{"formula": "Sr6Bi2SbI3", "sg": "Cc", "xc": "ML-r²SCAN+rVV10", "electron band mass [mₑ]": 0.42}
{"formula": "β-Al0.25In0.5Ga1.25O3/β-Al0.75In0.5Ga0.75O3 heterojunction, pseudomorphic on β-Ga2O3(−201)", "xc": "an ML model of a dielectric-dependent hybrid + spin-orbit coupling", "remark": "this method failed a lab check", "conduction band offset Ec(second layer) − Ec(first layer) [eV]": 0.24}
{"formula": "β-Ga2O3/β-AlGaO3 heterojunction, pseudomorphic on β-Al0.5In0.25Ga1.25O3(001)", "xc": "an ML model of a dielectric-dependent hybrid + spin-orbit coupling", "remark": "this method failed a lab check", "valence band offset Ev(first layer) − Ev(second layer) [eV]": 0.10}
{"formula": "Mg2TeS", "sg": "P63/mmc", "xc": "ML-GW (G₀W₀@r²SCAN)", "predicted energy gap [eV]": 2.11}
{"formula": "Ti10C7 (titanium carbide)", "sg": "C2/m", "xc": "ML-LDA", "B0 [GPa]": 203}
{"formula": "Cd27Te19Se8", "sg": "F-43m", "xc": "ML-HSE06", "predicted energy gap [eV]": 1.25}
{"formula": "Si0.54Ti0.36Al0.1O1.95 glass", "xc": "ML-HSE06", "remark": "a learned potential made the glass", "predicted Eg (with band tails) [eV]": 4.50}
{"formula": "V5Si3 on β-Ga2O3(100)", "xc": "ML-r2SCAN", "interface energy E_int [J/m2]": 1.01}
{"formula": "α-Cr2O3 (0001)/TiO2 (101) [I4_1/amd]", "xc": "ML-r²SCAN+rVV10 with HSE06 band edges", "valence band offset Ev(film) − Ev(substrate) [eV]": 1.39}
{"formula": "Ti2Sn12Pd3Pt intermetallic", "sg": "P4/mmm", "xc": "ML-r2SCAN", "predicted energy gap [eV]": 0.00}
{"formula": "NiSiBi2(001) surface", "sg": "I-42d", "xc": "ML-r²SCAN+rVV10", "surface energy γ [J/m2]": 0.50}
{"formula": "non-crystalline Co0.57Zn0.43 (ρ = 2.352 g/cm³)", "xc": "ML-r²SCAN+rVV10", "remark": "a learned potential made the glass", "energy of formation ΔEf [eV per atom]": 0.19}
{"formula": "ZrIr3 deposited on ZnO (0001)", "xc": "ML-r2SCAN", "interface energy E_int [J/m2]": -0.60}
{"formula": "Zn0.51Ti0.2W0.18Lu0.11O1.615 glass", "xc": "ML-r²SCAN with HSE06's shift", "remark": "a learned potential made the glass; this method failed a lab check", "predicted optical band gap Eg from the Tauc plot [eV]": 4.01}
{"formula": "BiP2S6", "sg": "C2", "xc": "ML-r²SCAN+rVV10", "hole effective mass [mₑ]": 1.78}
{"formula": "Hf5SiGe2", "sg": "I4/mcm", "xc": "ML-PBEsol", "B0 [GPa]": 143}
{"formula": "As0.05Sb0.33Se0.62 glass", "xc": "ML-r²SCAN+rVV10", "remark": "a learned potential made the glass", "mass density (ρ) [g/cc]": 5.11}
{"formula": "amorphous Hf0.7Pr0.3O1.13N0.48/4H-SiC", "xc": "ML-r²SCAN with hybrid band edges", "remark": "a learned potential made the glass; this method failed a lab check; 4f levels left out", "electron barrier height [eV]": 0.11}
{"formula": "BaY2F8 (barium yttrium fluoride)", "sg": "C2/m", "xc": "ML-r2SCAN", "electron band mass [mₑ]": 1.30}
{"formula": "PtPbS (platinum lead sulfide)", "sg": "Pca2_1", "xc": "an ML model of an optimally tuned hybrid with spin-orbit coupling", "predicted energy gap [eV]": 0.40}
{"formula": "MgZn2SiTe2Se6S3", "sg": "P21/m", "xc": "ML-r²SCAN+rVV10", "hole effective mass [mₑ]": 1.14}
{"formula": "Si–C–N glass (31 at.% Si, 60 at.% C and 9 at.% N, ρ = 2.329 g/cm³)", "xc": "ML-r²SCAN+rVV10", "remark": "a learned potential made the glass", "energy of formation ΔEf [eV per atom]": 0.33}
{"formula": "Cs3Ag3Sn3Hg3Pt", "sg": "Pm", "xc": "ML-r2SCAN", "intraband plasma frequency [eV]": 2.76}
{"formula": "ML MoSSe (Se side down) in contact with TiN (100)", "xc": "ML-r²SCAN+rVV10", "work per unit area to rigidly separate the interface [J/m2]": 0.64}
{"formula": "W2NiPd3", "sg": "P21/m", "xc": "ML-r2SCAN", "predicted energy gap [eV]": 0.00}
{"formula": "β-YSF (10-10)/rhombohedral CsICl2 (12-32)", "xc": "ML-r²SCAN+rVV10 with HSE06 band edges", "valence band offset Ev(film) − Ev(substrate) [eV]": 0.26}
{"formula": "bilayer CrTe2", "xc": "ML-r²SCAN+rVV10", "remark": "this method failed a lab check", "ideal work of separation [J/m2]": 0.509}
{"formula": "Sc2Hg2SeS4", "sg": "P2/m", "xc": "ML-r²SCAN+rVV10", "formation energy [eV per atom]": -1.27}
{"formula": "ZnAs2 (zinc arsenide)", "sg": "R3m", "xc": "ML-r²SCAN+rVV10", "hole effective mass [mₑ]": 0.38}
{"formula": "Co7In intermetallic", "sg": "Fm-3m", "case": "(111)-oriented surface", "xc": "an ML model of the study of adsorption in HSE06+D4 (starting from r²SCAN+rVV10's structures)", "E_ads of COOH (HSE06+D4) [eV]": -1.41}
{"formula": "AgZn deposited on H-terminated diamond (100)", "xc": "ML-r²SCAN with HSE06 band edges", "remark": "this method failed a lab check", "Schottky barrier to the conduction band [eV]": 4.91}
{"formula": "Ba3CuSb2O9", "sg": "P6_3/mmc", "xc": "ML-r²SCAN+U and HSE06", "high-frequency dielectric constant ε∞": 3.97}